Formula & Symmetry & Theory & Remark & Result \\
\hline
amorphous Fe56Zr24Ni13Y7 & - & ML-r²SCAN & a learned potential made the glass & formation energy E$_f$ 0.01 eV atom⁻¹ \\
BaCdNiSbH2 & I4/mmm & ML-r2SCAN+rVV10 & - & shear modulus μ 27.1 GPa \\
Br$_8$Fe$_2$Ir & Cm & ML-r2SCAN+U+rVV10 & - & effective mass of a hole (m*$_h$) 6.8 m_e \\
melt-quenched amorphous tantalum aluminum niobium oxide (Al/(Ta+Al+Nb) = 0.09, Nb/(Ta+Al+Nb) = 0.09) & - & ML-r2SCAN+rVV10 & a learned potential made the glass & formation energy E$_f$ -3.03 eV atom⁻¹ \\